# Values estimated by a neural network for known or invented materials (not calculations)

zinc silicon diphosphide (ZnSiP₂) (space group No. 122), Fe-for-Zn substitution
functional: ML-r²SCAN with HSE06 band edges
remark: further charges may be stable
donor level (0/+1) above E_v: 0.33 eV

Sc₄Mg₃Ag₃ (space group No. 65)
functional: ML-r2SCAN meta-GGA
intraband plasma energy at the r2SCAN level: 3.06 eV

Mg16Cd7SnSe8O16 (space group Pm)
functional: ML-r2SCAN meta-GGA
r2SCAN-calculated ε_inf: 4.57

Al0.875Ga0.125As0.5P0.5/Si0.0625Ge0.8125Sn0.125 on GaP(001)
functional: ML-HSE06+SOC
remark: this method failed a lab check
hole barrier from Al₀.₈₇₅Ga₀.₁₂₅As₀.₅P₀.₅ into Si₀.₀₆₂₅Ge₀.₈₁₂₅Sn₀.₁₂₅: -1.70 eV